Estimated by a model fitted to DFT

{"formula": "3C-SiC", "sg": "F-43m", "case": "Al on Si's site next to Pd on C's site", "xc": "estimated HSE06 hybrid DFT", "remark": "shallow levels aren't counted", "transition level ε(+/0) measured from the VBM [eV]": 1.01}
{"formula": "Si (silicon)", "case": "Nb_Si–H_i center", "xc": "ML-estimated HSE06 hybrid DFT", "remark": "shallow levels aren't counted", "transition level ε(2+/0) measured from the VBM [eV]": 0.06}
{"formula": "monoclinic HfO2", "sg": "P21/c", "case": "Si on Hf's site next to interstitial Cr", "xc": "estimated HSE06 hybrid DFT", "remark": "shallow levels aren't counted", "transition level ε(4+/3+) measured from the VBM [eV]": 1.32}
{"formula": "bixbyite yttrium oxide", "case": "C_O–C_O center", "xc": "ML-HSE06 hybrid DFT", "remark": "shallow levels aren't counted", "transition level ε(-/2-) measured from the VBM [eV]": 4.86}
{"formula": "monoclinic ZrO2", "sg": "P21/c", "case": "Be on Zr's site next to In on Zr's site", "xc": "estimated HSE06 hybrid DFT", "remark": "shallow levels aren't counted", "transition level ε(0/-) measured from the VBM [eV]": 1.05}
{"formula": "HfZrO4 (HZO)", "sg": "Pc, #7", "case": "Fe_Zr–Zn_Zr center, alloy with ordered site occupancy", "xc": "ML-HSE06 hybrid DFT", "remark": "shallow levels aren't counted", "transition level ε(2+/+) measured from the VBM [eV]": 0.43}
{"formula": "rutile tin dioxide", "sg": "P42/mnm, #136", "case": "Vac_Sn–Mn_i center", "xc": "ML-HSE06 hybrid DFT", "remark": "shallow levels aren't counted", "transition level ε(+/-) measured from the VBM [eV]": 1.92}
{"formula": "CdTe (cadmium telluride)", "case": "F_Te–F_Te center", "xc": "ML-predicted HSE06 hybrid DFT", "remark": "shallow levels aren't counted", "transition level ε(2+/0) measured from the VBM [eV]": 1.15}
{"formula": "ZnO (zinc oxide)", "case": "P_Zn–Ta_Zn center", "xc": "ML-estimated HSE06 hybrid DFT", "remark": "shallow levels aren't counted", "transition level ε(5+/4+) measured from the VBM [eV]": 0.76}
{"formula": "GaP (gallium phosphide)", "case": "N_P–Zr_Ga center", "xc": "ML-HSE06 hybrid DFT", "remark": "shallow levels aren't counted", "transition level ε(+/0) measured from the VBM [eV]": 1.65}
{"formula": "alpha-alumina", "sg": "R-3c, #167", "case": "pair made of lanthanum substituting for aluminum and vanadium in an interstitial position", "xc": "estimated HSE06 hybrid DFT", "remark": "shallow levels aren't counted", "transition level ε(2+/+) measured from the VBM [eV]": 4.18}
{"formula": "beta-silicon nitride", "sg": "P63/m, #176", "case": "C_N–C_i center", "xc": "ML-estimated HSE06 hybrid DFT", "remark": "shallow levels aren't counted", "transition level ε(-/3-) measured from the VBM [eV]": 4.8}
{"formula": "sinoite (disilicon dinitride oxide)", "case": "Cr_i–K_i center", "xc": "ML-estimated HSE06 hybrid DFT", "remark": "shallow levels aren't counted", "transition level ε(3+/2+) measured from the VBM [eV]": 0.57}
{"formula": "MgO (magnesium oxide)", "case": "C_O–Ti_Mg center", "xc": "ML-predicted HSE06 hybrid DFT", "remark": "shallow levels aren't counted", "transition level ε(4+/2+) measured from the VBM [eV]": 1.33}
{"formula": "h-boron nitride", "case": "B_N–Sc_B center", "xc": "estimated HSE06 hybrid DFT", "remark": "shallow levels aren't counted", "transition level ε(+/0) measured from the VBM [eV]": 1.74}
{"formula": "wurtzite beryllium oxide", "sg": "P63mc, #186", "case": "Mg_Be–Re_Be center", "xc": "ML-HSE06 hybrid DFT", "remark": "shallow levels aren't counted", "transition level ε(-/2-) measured from the VBM [eV]": 8.61}
{"formula": "GaN (gallium nitride)", "case": "Zn_Ga–Cl_i center", "xc": "surrogate HSE06 hybrid DFT", "remark": "shallow levels aren't counted", "transition level ε(-/2-) measured from the VBM [eV]": 3.17}
{"formula": "cubic Sc2O3", "sg": "Ia-3", "case": "Hf on Sc's site next to interstitial H", "xc": "ML-predicted HSE06 hybrid DFT", "remark": "shallow levels aren't counted", "transition level ε(0/-) measured from the VBM [eV]": 5.51}
{"formula": "A-type lanthanum oxide", "case": "N_O–W_La center", "xc": "ML-estimated HSE06 hybrid DFT", "remark": "shallow levels aren't counted", "transition level ε(3-/4-) measured from the VBM [eV]": 5.11}
{"formula": "HfSiO4 (hafnium silicate)", "sg": "I41/amd, #141", "case": "Ga_Hf–Y_Hf center", "xc": "ML-predicted HSE06 hybrid DFT", "remark": "shallow levels aren't counted", "transition level ε(2-/4-) measured from the VBM [eV]": 6.91}
{"formula": "rutile germanium dioxide", "sg": "P42/mnm, #136", "case": "P_Ge–Cl_i center", "xc": "estimated HSE06 hybrid DFT", "remark": "shallow levels aren't counted", "transition level ε(2+/0) measured from the VBM [eV]": 2.57}
{"formula": "ceria (CeO2)", "sg": "Fm-3m", "case": "C on Ce's site next to Cu on Ce's site", "xc": "ML-HSE06 hybrid DFT", "remark": "shallow levels aren't counted", "transition level ε(3+/2+) measured from the VBM [eV]": 0.49}
{"formula": "2H-molybdenum disulfide", "case": "Si_S–Vac_S center", "xc": "surrogate HSE06 hybrid DFT", "remark": "shallow levels aren't counted", "transition level ε(-/2-) measured from the VBM [eV]": 0.98}
{"formula": "bixbyite In2O3", "sg": "Ia-3", "case": "P on In's site next to a vacancy of O", "xc": "surrogate HSE06 hybrid DFT", "remark": "shallow levels aren't counted", "transition level ε(4+/2+) measured from the VBM [eV]": 1.85}